Estimates for ideal, clean interfaces

Crystal	Theory	Remark	W_sep [J m-2]
tetragonal FePt(001)/tetragonal Cu2CdSiTe4(001) junction	surrogate r2SCAN+rVV10	this method failed a lab check: work of separation	2.4
Fm-3m PrH2(110) on P-3m1 Ni2In3(01-11)	surrogate r2SCAN+rVV10	-	1.5
cubic Mo3Ge(100)/cubic Li2Te(110) junction	surrogate r2SCAN+rVV10	this method failed a lab check: work of separation	1
TiSi2(001) [Fddd]/β-Ta2N(0001) junction	surrogate r2SCAN+rVV10	-	4.9
orthorhombic LaRh(111)/NaCl-type NaH(100) junction	surrogate r2SCAN+rVV10	this method failed a lab check: work of separation	0.6
hexagonal ScB2(0001)/orthorhombic AuSn4(010) junction	surrogate r2SCAN+rVV10	-	2.5
tetragonal BaS3(100)/monoclinic Y2GeO5(10-1) junction	surrogate r2SCAN+rVV10	-	0.6
cubic La(100)/antifluorite K2Te(110) junction	surrogate r2SCAN+rVV10	this method failed a lab check: work of separation	0.6
anti-ThCr2Si2-type La2BiO2(103)/SnSe(100) [Pnma] junction	surrogate r2SCAN+rVV10	this method failed a lab check: work of separation	0.7
tetragonal TiAl(101)/trigonal BaMg2Sb2(0001) junction	surrogate r2SCAN+rVV10	this method failed a lab check: work of separation	1.4
rhombohedral PdCoO2(01-12)/hexagonal Ti(0001) junction	surrogate r2SCAN+rVV10	-	5.1
body-centered cubic Li(100)/tetragonal K2HgO2(001) junction	surrogate r2SCAN+rVV10	this method failed a lab check: work of separation	0.6
cubic MgPd(110)/trigonal SrMg2As2(10-11) junction	surrogate r2SCAN+rVV10	this method failed a lab check: work of separation	1.1
hexagonal YB2(11-20)/hexagonal Be(10-11) junction	surrogate r2SCAN+rVV10	-	2.5
hexagonal Ru(0001)/L12 ScRh3(100) junction	surrogate r2SCAN+rVV10	-	4.9
Fm-3m Pt(111) on F-43m ZnSe(111)B	surrogate r2SCAN+rVV10	this method failed a lab check: work of separation	1.4
tetragonal Bi2OS2(001)/tetragonal Pb2ZrTiO6(110) [perovskite (100)] junction	surrogate r2SCAN+rVV10	-	1.2
Fm-3m SnF3(110) on P-43m Cu3TaTe4(110)	surrogate r2SCAN+rVV10	-	0.5
cubic VN(100)/cubic Ti2C(100) junction	surrogate r2SCAN+rVV10	-	2.3
orthorhombic AlGaN2(100) [wurtzite (11-20)]/α-Li2O(111) junction	surrogate r2SCAN+rVV10	-	1.3
I-42m Cu2CdGeSe4(001) on F-43m BeTe(110)	surrogate r2SCAN+rVV10	-	0.3
Pm-3m YbHg(110) on P-6m2 TaN(10-10)	surrogate r2SCAN+rVV10	-	2
cubic YPd3(110)/tetragonal Sr2TiO4(001) junction	surrogate r2SCAN+rVV10	this method failed a lab check: work of separation	1.6
C2/m Ni3Sn4(001) on R-3m Ca2PI(10-14)	surrogate r2SCAN+rVV10	this method failed a lab check: work of separation	1